Machine-learning estimates, not calculations

{"formula": "monoclinic ZrO2", "case": "complex of antimony substituting for zirconium and a V_O vacancy", "xc": "ML-HSE06", "complex binding energy for total charge +1 [eV]": 1.49}
{"formula": "HfO2", "sg": "Pca21", "case": "Ba on Hf's site next to Li on Hf's site", "xc": "ML-predicted HSE06", "binding energy (positive if they attract) (Ba_Hf(0) + Li_Hf(0) → Ba_Hf–Li_Hf(0)) [eV]": 2.15}
{"formula": "HfZrO4", "sg": "Pc", "case": "nearest-neighbour pair of the Mg_Hf substitutional defect and B at a site normally held by Hf, an ordered alloy", "xc": "ML-estimated HSE06", "binding energy for B_Hf(0) + Mg_Hf(+1) → B_Hf–Mg_Hf(+1) [eV]": 1.62}
{"formula": "4H-carborundum", "sg": "P63mc", "case": "pair made of a vanadium dopant on a silicon site and a selenium dopant on a silicon site", "xc": "ML-HSE06", "E_bind (neutral defects, energy cost of separating the pair) [eV]": 1.04}
{"formula": "rutile GeO2", "sg": "P42/mnm", "case": "Zn_Ge-N_i pair", "xc": "ML-estimated HSE06", "binding energy (positive if they attract) (between neutral defects) [eV]": 3.34}
{"formula": "wurtzite AlN", "case": "single O atom replacing N as a nearest neighbour of a single Sn atom replacing Al", "xc": "ML-estimated HSE06", "remark": "shallow levels aren't counted", "+2/0 level below the conduction band minimum [eV]": 2.52}
{"formula": "ZnTe", "sg": "F-43m", "case": "+1 state of substitutional S on the Te sublattice diffusing with a Te vacancy, zinc-blende", "xc": "estimated r2SCAN", "migration energy [eV]": 1.74}
{"formula": "silicon", "case": "complex of a Pd atom occupying a Si site and a Se_Si substitution", "xc": "estimated HSE06", "stabilization energy of the pair in Pd_Si(0) + Se_Si(+1) → Pd_Si–Se_Si(+1) [eV]": 1.34}
{"formula": "beta-Ga2O3", "sg": "C2/m", "case": "K on Ga's site next to Mo on Ga's site", "xc": "ML-estimated HSE06", "remark": "shallow levels aren't counted", "ε(+3/+2) referenced to the valence band edge [eV]": 0.52}
{"formula": "SnO2", "sg": "P42/mnm", "case": "N migration by the interstitial mechanism, rutile, charge -1", "xc": "ML-estimated r2SCAN", "kinetic barrier to long-range diffusion [eV]": 1.57}
{"formula": "rutile TiO2", "case": "extra Be atom between lattice sites paired with P occupying one Ti site at nearest-neighbour distance", "xc": "surrogate HSE06", "pair binding energy at total charge +1 [eV]": 0.69}
{"formula": "zinc-blende InP", "case": "Ga on P's site next to Sc on In's site", "xc": "ML-estimated HSE06", "remark": "shallow levels aren't counted", "+4/+2 charge-state transition energy above the VBM [eV]": 0.03}
{"formula": "ZrSiO4", "sg": "I41/amd", "case": "interstitial La diffusion, zircon-type, charge +3", "xc": "estimated r2SCAN", "rate-limiting migration barrier [eV]": 1.27}
{"formula": "bulk 2H-MoS2", "case": "N substituting for S and the Mg_Mo substitutional defect side by side", "xc": "estimated HSE06", "remark": "shallow levels aren't counted", "energy of the -2/-3 transition above the valence band top [eV]": 1.19}
{"formula": "La2O3", "sg": "P-3m1", "case": "Br in interstitial configuration, q = -1, hexagonal", "xc": "surrogate r2SCAN", "migration enthalpy [eV]": 0.92}
{"formula": "β-Si3N4", "case": "As at a N site paired with Lu at a Si site", "xc": "ML-estimated HSE06", "remark": "shallow levels aren't counted", "transition level above valence band (+3/+1) [eV]": 0.74}